compound	symmetry	case	functional	remark	result
GaSc3S6	Cmc2_1, no. 36	(110) surface plane, from the bulk band edges	ML-r²SCAN	-	ionization energy 6.27 eV
BiIn3	I4/mmm, no. 139	-	ML-HSE	-	predicted bandgap energy 0.00 eV
ZnCdHg2S4	I-42m, no. 121	missing Cd atom	ML-DD-RSH-CAM	further charges may be stable	(+/0) CTL above the VBM 0.81 eV
Te70Se20Ga10 glass	-	-	ML-r2SCAN+rVV10	a learned potential made the glass	density (d) 5.43 g/cm3